These calculated values have been blurred a little, so none is exact.

Approximate r²SCAN migration barrier in all three dimensions for interstitial Hf diffusion in SiC (F4̄3m, 3C, +4 charge state): 2.3 eV.
For Ta migration by the interstitial mechanism in YOF (R-3m, rhombohedral, charge +2, unpaired electrons: 1) (remark: In r2SCAN the search met a form with two or more host atoms on other elements' sites, 2.2 eV under the path's top), the migration barrier within the (0 0 1) plane expected from approximate HSE06 is about 4.05 eV.
The approximate r²SCAN data give the migration barrier in all three dimensions for V_Ti-mediated Co_Ti diffusion in TiC (Fm3̄m, rock-salt) (remark: The search reached its limit of time before it had tried every likely hop, so a lower path is likelier than usual; The C atoms round a vacancy of Ti can bond to each other in many ways, of which a search meets only some) as about 6.30 eV.
For interstitial Ge diffusion in Si (+2 charge state) (remark: In r2SCAN, at the highest saddle, a mostly empty level lies below the host's valence edge, so the defect may not quite hold this charge there), we find the approximate r²SCAN migration barrier in all three dimensions to be 1.7 eV.
With exchange and correlation described by approximate r²SCAN, the migration barrier in all three dimensions for interstitial S diffusion in Cu₂O (Pn3̄m, cuprite, neutral, unpaired electrons: 2) is 0.48 eV.
Within the approximate r²SCAN approximation, the migration barrier in all three dimensions for V_Ni-mediated Ge_Ni diffusion in NiSi₂ (Fm3̄m, fluorite-type) (remark: In r2SCAN the search met a form with two or more host atoms on other elements' sites, 3.1 eV under the path's top) takes the value 3.20 eV.
With the approximate r²SCAN functional, the migration barrier along [0 0 1] for interstitial P diffusion in TiO₂ (P4₂/mnm, rutile, +5 charge state) (remark: In r2SCAN a form with the displaced host atom further from the guest, or the host further rearranged, lies up to 0.5 eV below the lowest compact form) works out to 0.74 eV.
System: interstitial Fe diffusion in SiO₂ (P3₂21, α-quartz, +1 charge state, unpaired electrons: 3); functional: approximate r²SCAN; migration barrier along [0 0 1]: about 0.2 eV.
Approximate r²SCAN | V_In-mediated Ca_In diffusion in InP (-4 charge state) (remark: The guest and the vacancy have formal charges of one sign, so they may repel, and be kept together only by the definition) | migration barrier in all three dimensions | about 2.1 eV
[approximate r²SCAN] The migration barrier in all three dimensions for V_Si-mediated Ge_Si diffusion in NiSi₂ (Fm3̄m, fluorite-type) is about 1.4 eV.
Method: approximate HSE06; property: migration barrier in all three dimensions; structure: interstitial N diffusion in Al₂O₃ (R3̄c, corundum, +3 charge state) (remark: r2SCAN's barrier changed by +0.36 eV from the smaller supercell to the larger, so it may not be converged in the cell's size); value: about 4.0 eV.
With exchange and correlation described by approximate r²SCAN, the migration barrier within the (0 0 1) plane for interstitial Ni diffusion in YOF (R3̄m, rhombohedral, neutral) is about 0.2 eV.
Note that the approximate HSE06 migration barrier in all three dimensions for Sb migration by the interstitial mechanism in ZnSe (F-43m, zinc-blende, charge +1) is 0.7 eV.
For interstitial Ru diffusion in WS₂ (P6₃/mmc, bulk 2H, neutral, unpaired electrons: 2), approximate r²SCAN gives the migration barrier within the (0 0 1) plane as about 0.22 eV.
Evaluating the migration barrier along [0 1 0] for interstitial Mo diffusion in GeO₂ (P4₂/mnm, rutile, +5 charge state, unpaired electrons: 1) (remark: r2SCAN's barrier changed by +0.49 eV from the smaller supercell to the larger, so it may not be converged in the cell's size) with approximate r²SCAN gives about 2.95 eV.
Checked the approximate r²SCAN migration barrier within the (0 0 1) plane for interstitial Mn diffusion in LiTaO₃ (R3c, rhombohedral, +3 charge state, unpaired electrons: 4) and got about 2.06 eV.
